Rough figures, taken from calculations and perturbed at random.

Using approximate r2SCAN+rVV10, we find that the work per unit area to rigidly separate the interface for the ZrN (100)/1L-MoSe₂ junction is 0.6 J/m2.
The value we adopt for the approximate r²SCAN unrelaxed Wad of LuRu in contact with a-Al₂O₃ (remark: a learned potential made the glass) is about 2.82 J/m2.
For crystalline Ru₃W in contact with a-Al₂O₃, with 2 interfacial O atoms per nm² (remark: a learned potential made the glass), the unrelaxed Wad at the approximate r²SCAN level of theory is 1.90 J/m2.
What does approximate r²SCAN give for the unrelaxed Wad of HfMn in contact with a-HfO₂ (remark: a learned potential made the glass)? 3.61 J/m2.
With approximate r2SCAN+rVV10, the work per unit area to rigidly separate the interface for the TiTe₂/1L-PtS₂ junction is 0.24 J/m2.
The work per unit area to rigidly separate the interface for the Cd (101̄0)/1L-HfS₂ junction, according to approximate r2SCAN+rVV10, is about 0.25 J/m2.
When monolayer ZrS2 on Mo(111) (remark: the sheet didn't stay whole) is treated with approximate r2SCAN+rVV10, the work per unit area to rigidly separate the interface is about 2.3 J/m2.
Next is the VTe₂/1L-α-In₂Se₃ (octahedral In down) junction, where approximate r2SCAN+rVV10 puts the work per unit area to rigidly separate the interface at about 0.2 J/m2.
Within the approximate r²SCAN approximation, the unrelaxed Wad for Ta₃Cr in contact with a-ZrO₂ (remark: a learned potential made the glass) takes the value 3.05 J/m2.
Here the unrelaxed Wad for Tl in contact with a-Al₂O₃ (remark: a learned potential made the glass) is given by approximate r²SCAN as 0.87 J/m2.
